{"formula": "SrMnIrIn2", "sg": "Pm", "xc": "ML-r²SCAN", "normalized volume derivative of the magnetic moment, (V/M)(dM/dV)": 0.3}
{"formula": "ErCu3O2(SeO3)2I", "sg": "P-1", "xc": "ML-r²SCAN", "remark": "4f moments left out", "normalized volume derivative of the magnetic moment, (V/M)(dM/dV)": 0.1}
{"formula": "Fe3RhAl2", "sg": "Pmmm", "xc": "ML-r²SCAN", "normalized volume derivative of the magnetic moment, (V/M)(dM/dV)": 0.8}
{"formula": "Hf4CrS7", "sg": "C2/m", "xc": "ML-r²SCAN", "normalized volume derivative of the magnetic moment, (V/M)(dM/dV)": 0.6}
{"formula": "MnFePtGa", "sg": "Cm", "xc": "ML-r²SCAN", "normalized volume derivative of the magnetic moment, (V/M)(dM/dV)": 0.6}
{"formula": "Mn2PtO", "sg": "C2", "xc": "ML-r²SCAN", "normalized volume derivative of the magnetic moment, (V/M)(dM/dV)": 0.4}
{"formula": "Cr3Sn11P4O30", "sg": "P21/c", "xc": "ML-r²SCAN+U", "normalized volume derivative of the magnetic moment, (V/M)(dM/dV)": 0.1}
{"formula": "SrCrNiSb2", "sg": "I-4m2", "xc": "ML-r²SCAN", "normalized volume derivative of the magnetic moment, (V/M)(dM/dV)": 0.6}
{"formula": "NiTeBr2", "sg": "R-3m", "xc": "ML-r²SCAN+U+rVV10", "normalized volume derivative of the magnetic moment, (V/M)(dM/dV)": 0.1}
{"formula": "Hf3Nb3MnSb2", "sg": "P-62m", "xc": "ML-r²SCAN", "normalized volume derivative of the magnetic moment, (V/M)(dM/dV)": 3.1}
{"formula": "SrCu2Al9", "sg": "I41/amd", "xc": "ML-r²SCAN", "normalized volume derivative of the magnetic moment, (V/M)(dM/dV)": 2.6}
{"formula": "VFe4Ge2", "sg": "Pnnm", "xc": "ML-r²SCAN", "normalized volume derivative of the magnetic moment, (V/M)(dM/dV)": 1.2}
{"formula": "Mn2AgPt9", "sg": "P4/mmm", "xc": "ML-r²SCAN", "normalized volume derivative of the magnetic moment, (V/M)(dM/dV)": 0.5}
{"formula": "Cu6AlGe", "sg": "P4/mmm", "xc": "ML-r²SCAN", "normalized volume derivative of the magnetic moment, (V/M)(dM/dV)": 1.3}
{"formula": "PdRhRuGa", "sg": "Cm", "xc": "ML-r²SCAN", "normalized volume derivative of the magnetic moment, (V/M)(dM/dV)": 4.8}